Rough figures, taken from calculations and perturbed at random.

What does approximate r2SCAN give for the activation energy for diffusion of Ta migration by the vacancy mechanism in W (Im-3m, bcc, on W's site, paired with a vacancy of W)? about 5.02 eV.
Next is Ga interstitial migration in zinc-blende BN (singly positive), where approximate HSE06 puts the E$_{mig}$ for 3D diffusion at 5.12 eV.
Q: What is the approximate r²SCAN+rVV10 with HSE06 band edges valence-band edge of the film above that of the substrate for P42/mnm MgF2(110) on R-3m NaRhO2(10-14)? A: -4.71 eV.
For a defect pair of Cl replacing O and Ge replacing Ga in beta-Ga$_{2}$O$_{3}$, we find the approximate r2SCAN lowest energy found relative to the nearest-neighbour configuration for defects 4.4 Å apart in charge state +2 to be about -0.39 eV.
Method: approximate r²SCAN with HSE06 band edges; property: p-type Schottky barrier; structure: a RhSn$_{2}$ contact on AlN(000$\bar{1}$) (remark: this method failed its lab check); value: 2.7 eV.
The E(−/2−) - E$_{VBM}$ for Al on Si's site next to interstitial F in alpha-quartz SiO2 (P3221) (remark: Al_Si–F_i can rearrange into a lower defect), according to approximate r2SCAN, is 2.48 eV.
For the activation energy for diffusion for diffusion of Ag-site In via Ag vacancies in fcc Ag, the approximate r2SCAN value is about 1.1 eV.
What does approximate r2SCAN give for the E$_{mig}$ for 3D diffusion of diffusion of Si-site Ge via Si vacancies in 3C-SiC (singly negative, unpaired electrons: 3) (remark: If the spin changes on the way, to 1 unpaired electrons, the barrier in r2SCAN could be as low as 3.52 eV; If the spin changes on the way, to 1 unpaired electrons, the barrier in HSE06 could be as low as 3.47 eV)? about 3.7 eV.
The approximate r2SCAN result for the E$_{mig}$ for 3D diffusion of Ti interstitial migration in rock-salt MgO (doubly positive, unpaired electrons: 2) (remark: In r2SCAN a form with the displaced host atom further from the guest, or the host further rearranged, lies up to 0.2 eV below the lowest compact form) is 1.33 eV.
